# Values estimated by a neural network for possibly hypothetical materials

With ML-HSE06+SOC, we obtain for GaSb/In0.625Al0.375As0.5Sb0.5 on In0.25Al0.75Sb(001) (remark: this method failed a lab check) a conduction band discontinuity ΔEc (positive if higher in In0.625Al0.375As0.5Sb0.5) of -0.06 eV.
With ML-HSE06+SOC, we obtain for the Al0.3125Ga0.6875As0.125Sb0.875–Al0.875Ga0.125Sb heterointerface, (001) orientation, at the in-plane lattice constant of Al0.875Ga0.125Sb (remark: this method failed a lab check) a conduction band discontinuity ΔEc (positive if higher in Al0.875Ga0.125Sb) of 0.42 eV.
With ML-HSE06+SOC, we obtain for Si0.4375Ge0.5625/In0.25Al0.75As0.1875P0.8125 on ZnS0.3125Se0.6875(001) (remark: this method failed a lab check) a conduction band discontinuity ΔEc (positive if higher in In0.25Al0.75As0.1875P0.8125) of -0.04 eV.
With ML-HSE06+SOC, we obtain for the In0.3125Ga0.6875As–Al0.625Ga0.375As heterointerface, (001) orientation, at the in-plane lattice constant of GaAs (remark: this method failed a lab check) a conduction band discontinuity ΔEc (positive if higher in Al0.625Ga0.375As) of 0.61 eV.
With ML-HSE06+SOC, we obtain for the GaAs0.3125Sb0.6875–In0.4375Al0.5625As heterointerface, (001) orientation, at the in-plane lattice constant of AlAs (remark: this method failed a lab check) a conduction band discontinuity ΔEc (positive if higher in In0.4375Al0.5625As) of -0.02 eV.
Calculations on the AlAs0.25P0.75–In0.0625Al0.9375As0.4375Sb0.5625 heterointerface, (110) orientation, at the in-plane lattice constant of GaAs with ML-HSE06+SOC (remark: this method failed a lab check) yield a conduction band discontinuity ΔEc (positive if higher in In0.0625Al0.9375As0.4375Sb0.5625) of -0.02 eV.
Calculations on the In0.6875Al0.3125As–In0.3125Al0.1875Ga0.5As0.75Sb0.25 heterointerface, (110) orientation, at the in-plane lattice constant of InAs with ML-HSE06+SOC (remark: this method failed a lab check) yield a conduction band discontinuity ΔEc (positive if higher in In0.3125Al0.1875Ga0.5As0.75Sb0.25) of -0.02 eV.
Calculations on the ZnS0.25Se0.25Te0.5–Hg0.3125Mg0.6875S0.875Te0.125 heterointerface, (001) orientation, at the in-plane lattice constant of InAs0.375P0.625 with ML-HSE06+SOC (remark: this method failed a lab check) yield a conduction band discontinuity ΔEc (positive if higher in Hg0.3125Mg0.6875S0.875Te0.125) of -0.64 eV.
With ML-HSE06+SOC, we obtain for the In0.4375Ga0.5625P–Al0.4375Ga0.5625As heterointerface, (001) orientation, at the in-plane lattice constant of InP (remark: this method failed a lab check) a conduction band discontinuity ΔEc (positive if higher in Al0.4375Ga0.5625As) of 0.15 eV.
Calculations on the Zn0.5625Cd0.4375S0.4375Se0.5625–Al0.0625Ga0.9375As0.4375P0.5625 heterointerface, (001) orientation, at the in-plane lattice constant of GaAs with ML-HSE06+SOC (remark: this method failed a lab check) yield a conduction band discontinuity ΔEc (positive if higher in Al0.0625Ga0.9375As0.4375P0.5625) of 0.52 eV.
Calculations on the In0.5Ga0.5As0.9375Sb0.0625–AlSb heterointerface, (001) orientation, at the in-plane lattice constant of InP with ML-HSE06+SOC (remark: this method failed a lab check) yield a conduction band discontinuity ΔEc (positive if higher in AlSb) of 0.86 eV.
With ML-HSE06+SOC, we obtain for the AlAs–In0.5625Al0.4375P heterointerface, (001) orientation, at the in-plane lattice constant of In0.0625Al0.9375As0.5P0.5 (remark: this method failed a lab check) a conduction band discontinuity ΔEc (positive if higher in In0.5625Al0.4375P) of 0.09 eV.